1. TlBa2PuF8 (space group I-4m2): ML-r2SCAN+U high-frequency dielectric constant 2.6
2. monoclinic Mo5O14Cl2 (space group Cm): ML-HSE06 hybrid DFT high-frequency dielectric constant 4.4
3. La2CaCrO6 (space group C2/m): ML-HSE06 hybrid DFT high-frequency dielectric constant 4.6
4. monoclinic Sc31AsO64 (space group Cm): ML-HSE06 hybrid DFT high-frequency dielectric constant 3.8
5. KBeCrS3 (space group Cmcm): ML-r2SCAN and r2SCAN+rVV10 high-frequency dielectric constant 5.7
6. tetragonal calcium metatantalate (space group P42212): ML-r2SCANh high-frequency dielectric constant 4.4
7. monoclinic V3ZrBa4O12 (space group C2): ML-HSE06 hybrid DFT high-frequency dielectric constant 4.9
8. monoclinic CuYF5 (space group C2/c): ML-HSE06 hybrid DFT high-frequency dielectric constant 2.2
9. tetragonal Pd2SrS3 (space group P41212): ML-r2SCAN meta-GGA high-frequency dielectric constant 9
10. CsK(ClO4)2 (space group R-3m): ML-HSE06 hybrid DFT high-frequency dielectric constant 2.1
11. cubic CaY2S4 (space group Fd-3m): ML-HSE06 hybrid DFT high-frequency dielectric constant 4.5
12. orthorhombic LiGdSe2 (space group Amm2): ML-r2SCAN meta-GGA high-frequency dielectric constant 6.9
13. tetragonal Cd4Te2SeS (space group I-42m): ML-HSE06 hybrid DFT high-frequency dielectric constant 6.5
14. monoclinic Ta12Lu4O35S (space group Cm): ML-HSE06 hybrid DFT high-frequency dielectric constant 4.6
15. tetragonal zinc peroxide (space group I-42d): ML-r2SCAN meta-GGA ion-clamped dielectric constant (r²SCAN) 3.1
16. SrCu2O2 (space group I41/amd): ML-PBE0 high-frequency dielectric constant 4.6
17. Ba6Sb2PN (space group P21/c): ML-r2SCAN meta-GGA high-frequency dielectric constant 8
18. trigonal SrLu4Te9PdPb2 (space group P-3m1): ML-r2SCAN and r2SCAN+rVV10 high-frequency dielectric constant 11
19. orthorhombic Be3Gd3LiO8 (space group Cmc21): ML-r2SCAN meta-GGA ion-clamped dielectric constant (r²SCAN) 3.9
20. monoclinic AgGeTaO5 (space group C2/c): ML-HSE06 hybrid DFT high-frequency dielectric constant 4.0
21. Y2B8O15 (space group P42/mnm): ML-r2SCAN meta-GGA high-frequency dielectric constant 3.0
22. monoclinic HfCrNaS4 (space group P2/m): ML-r2SCAN and r2SCAN+rVV10 high-frequency dielectric constant 6.5
23. triclinic Cr2MgF12 (space group P-1): ML-HSE06 hybrid DFT high-frequency dielectric constant 2.5
24. trigonal AlGaZnS4 (space group P-3m1): ML-HSE06 hybrid DFT high-frequency dielectric constant 5.0